Surrogate-model predictions

Task: estimate the surrogate HSE result for a pair made of a C substitutional on Ga and Ni in an interstitial position in wurtzite GaN.
Answer: binding energy (positive if they attract) (C_Ga(+1) + Ni_i(+2) → C_Ga–Ni_i(+3)) 0.31 eV

Task: estimate the ML-estimated HSE result for Y on Hf's site next to interstitial Na in monoclinic HfO2 (P21/c).
Answer: binding energy (positive if they attract) (Y_Hf(-1) + Na_i(-1) → Y_Hf–Na_i(-2)) 0.02 eV

Task: estimate the surrogate HSE result for Sc on Si's site next to interstitial Li in ZrSiO4 (I41/amd).
Answer: binding energy (positive if they attract) (Fermi level at mid-gap) 0.58 eV

Task: estimate the ML-estimated HSE result for a pair made of a Re substitutional on Al and an Al-site vacancy in wurtzite AlN.
Answer: binding energy (positive if they attract) (Fermi level at the valence band's top) -0.54 eV

Task: estimate the estimated HSE result for a pair made of a Cl substitutional on Si and F in an interstitial position in 3C-SiC.
Answer: binding energy (positive if they attract) (Fermi level at the conduction band's bottom) 1.46 eV

Q: What does ML-predicted HSE give for a pair made of a Nb substitutional on Al and an Y substitutional on Al in sapphire (Al2O3)?
A: The binding energy (positive if they attract) (Nb_Al(0) + Y_Al(0) → Nb_Al–Y_Al(0)) is 0.31 eV.

Task: estimate the surrogate HSE result for Sc on Zr's site next to interstitial Ni in monoclinic ZrO2 (P21/c).
Answer: binding energy (positive if they attract) (Fermi level at the host's own trapped hole's level) 0.48 eV

Q: What does ML-estimated HSE give for a pair made of a Na substitutional on B and a Ta substitutional on B in zinc-blende BN?
A: The binding energy (positive if they attract) (Na_B(-2) + Ta_B(+2) → Na_B–Ta_B(0)) is 3.06 eV.